Values estimated by a neural network for known or invented materials.

Cu(001) on HfSiO4(100) (zircon structure) | ML-r2SCAN+rVV10 with HSE06 band edges | Ec − EF at the interface 2.54 eV
Pb(111) in contact with brookite-structured TiO2(001) | ML-r2SCAN+rVV10 with HSE06 band edges | Ec − EF at the interface 0.43 eV
Ce(111) on Sr-ended SrHfO3(101) (orthorhombic perovskite structure) | ML-r2SCAN+rVV10 with HSE06 band edges | Ec − EF at the interface 1.32 eV
Al3Sc(111) in contact with Li-terminated LiAlO2(101) | ML-r2SCAN+rVV10 with HSE06 band edges | Ec − EF at the interface 2.02 eV